Formula  Symmetry  Functional  Absorption cross section per unit volume of a small sphere in water from 700 to 1350 nm [μm²/μm³]
Y6Er2Zn27Re4Au3  Pmm2  ML-DFT-r2SCAN  4.67